Machine-learning estimates, not calculations

## Fd-3m HfMo2(110) on Fm-3m Ir(100)
ML-estimated r²SCAN+rVV10 results
work of separation: 6.1 J/m²

## Pnma Na$_2$S$_5$(001) grown on R$\bar{3}$c InF$_3$(10$\bar{1}$4)
ML-estimated r²SCAN+rVV10 results
work of separation: 1.1 J/m²

## SnO$_2$(100) (rutile type)–AgMg(110) interface
ML-estimated r²SCAN+rVV10 results
remark: this method failed a lab check: a work of adhesion's change between two substrates
work of separation: 1.8 J/m²

## Pm$\bar{3}$m NdHg(100) grown on Pa$\bar{3}$ PtAs$_2$(100)
ML-estimated r²SCAN+rVV10 results
remark: this method failed a lab check: work of separation
work of separation: 2.9 J/m²

## Pnma IrSi(010) grown on Pm$\bar{3}$m YMg(111)
ML-estimated r²SCAN+rVV10 results
work of separation: 3.3 J/m²

## Pm-3n V3Ge(100) on Fm-3m ScSb(100)
ML-estimated r²SCAN+rVV10 results
work of separation: 1.9 J/m²

## Pmmn Ag$_3$Sn(001) grown on P4$_2$/mnm MgTa$_2$O$_6$(100)
ML-estimated r²SCAN+rVV10 results
remark: this method failed a lab check: work of separation
work of separation: 0.5 J/m²

## Fm$\bar{3}$m Rh(111) grown on P4$_3$2$_1$2 Y$_2$Ge$_2$O$_7$(001)
ML-estimated r²SCAN+rVV10 results
remark: this method failed a lab check: work of separation
work of separation: 1.1 J/m²

## P6$_3$/mmc Pt$_2$Si$_3$(0001) grown on Fm$\bar{3}$m RbF(100)
ML-estimated r²SCAN+rVV10 results
remark: this method failed a lab check: work of separation
work of separation: 0.6 J/m²

## P4/nmm Ta$_2$Se(001) grown on P2$_1$2$_1$2$_1$ Ag$_2$GeO$_3$(001)
ML-estimated r²SCAN+rVV10 results
remark: this method failed a lab check: work of separation
work of separation: 0.7 J/m²

## Fd-3m Bi2Ru2O7(100) on I-42d SiO2(110)
ML-estimated r²SCAN+rVV10 results
remark: this method failed a lab check: work of separation
work of separation: 2.5 J/m²

## monoclinic Al₂O₃(100) with a LiCoO₂(10-14) overlayer
ML-estimated r²SCAN+rVV10 results
work of separation: 2.5 J/m²